amorphous Si83Ti17 oxynitride with 41% N by ML-r2SCAN+rVV10 (remark: a learned potential made the glass) → formation energy E_f -2.15 eV per atom
glassy Ge₄₇In₃₃Mg₂₀ by ML-r2SCAN+rVV10 (remark: a learned potential made the glass) → formation energy E_f 0.00 eV per atom
glassy Sc₂O₃-SiO₂-Na₂O (23 mol% SiO₂ and 6.2 mol% Na₂O, balance Sc₂O₃) by ML-r2SCAN+rVV10 (remark: a learned potential made the glass) → formation energy E_f -3.59 eV per atom
glassy In₀.₉₂Y₀.₀₈O₁.₃₉N₀.₀₇ by ML-r2SCAN+rVV10 (remark: a learned potential made the glass) → formation energy E_f -1.87 eV per atom
glassy TeO₂-Al₂O₃ (molar ratio 70.1:29.9) by ML-r2SCAN+rVV10 (remark: a learned potential made the glass) → formation energy E_f -1.95 eV per atom
amorphous Cu43Mg21Sr18Ta18 oxide by ML-r2SCAN+rVV10 (remark: a learned potential made the glass) → formation energy E_f -2.43 eV per atom
amorphous Si89H11 at 2.404 g/cm³ by ML-r2SCAN+rVV10 (remark: a learned potential made the glass) → formation energy E_f 0.27 eV per atom
glassy Fe₄₈P₃₅B₁₇ by ML-DFT-r2SCAN (remark: a learned potential made the glass) → formation energy E_f -0.05 eV per atom
glassy Te₅₄As₃₂Ga₁₄ by ML-r2SCAN+rVV10 (remark: a learned potential made the glass) → formation energy E_f -0.03 eV per atom
glassy Te₆₃Se₃₄Zn₃ by ML-r2SCAN+rVV10 (remark: a learned potential made the glass) → formation energy E_f 0.07 eV per atom
glassy Al₀.₅₇Zr₀.₄₃O₀.₇N₀.₆₇ by ML-r2SCAN+rVV10 (remark: a learned potential made the glass) → formation energy E_f -2.40 eV per atom
glassy TeO₂-Al₂O₃ (molar ratio 83.7:16.3) by ML-r2SCAN+rVV10 (remark: a learned potential made the glass) → formation energy E_f -1.59 eV per atom
glassy B₀.₂₅C₀.₀₇N₀.₀₉H₀.₅₉ (1.651 g/cm3) by ML-r2SCAN+rVV10 (remark: a learned potential made the glass) → formation energy E_f -0.28 eV per atom
glassy SiO₂-ZnO-Al₂O₃ (molar ratio 77.3:19.6:3.1) by ML-r2SCAN+rVV10 (remark: a learned potential made the glass) → formation energy E_f -2.77 eV per atom
amorphous Fe81B13Ge6 by ML-DFT-r2SCAN (remark: a learned potential made the glass) → formation energy E_f 0.05 eV per atom
glassy Si₀.₈P₀.₂O₀.₆₁N₀.₉₉ by ML-r2SCAN+rVV10 (remark: a learned potential made the glass) → formation energy E_f -1.59 eV per atom
glassy SiO₂-TiO₂-ZrO₂-HfO₂ (39 mol% TiO₂, 13 mol% ZrO₂ and 4 mol% HfO₂, balance SiO₂) by ML-r2SCAN+rVV10 (remark: a learned potential made the glass) → formation energy E_f -3.18 eV per atom
glassy Sr₀.₃₉Ti₀.₂₃Hf₀.₂Lu₀.₁₈O₁.₂₆N₀.₁₇ by ML-r2SCAN+rVV10 (remark: a learned potential made the glass) → formation energy E_f -3.24 eV per atom
glassy La₂O₃-doped Ta₂O₅ (9 mol% La₂O₃) by ML-r2SCAN+rVV10 (remark: a learned potential made the glass) → formation energy E_f -3.10 eV per atom
amorphous Ni28Sb12Se25Si35 by ML-r2SCAN+rVV10 (remark: a learned potential made the glass) → formation energy E_f -0.19 eV per atom
glassy WO₃-Ta₂O₅ (molar ratio 76.5:23.5) by ML-r2SCAN+rVV10 (remark: a learned potential made the glass) → formation energy E_f -2.50 eV per atom
melt-quenched amorphous Co₈₁Si₉Na₆P₄ by ML-DFT-r2SCAN (remark: a learned potential made the glass) → formation energy E_f 0.03 eV per atom
melt-quenched amorphous Al₆₂Co₂₃Zr₁₅ by ML-DFT-r2SCAN (remark: a learned potential made the glass) → formation energy E_f -0.24 eV per atom
glassy GeO₂-ZnO-In₂O₃ (molar ratio 47.7:38.6:13.6) by ML-r2SCAN+rVV10 (remark: a learned potential made the glass) → formation energy E_f -1.71 eV per atom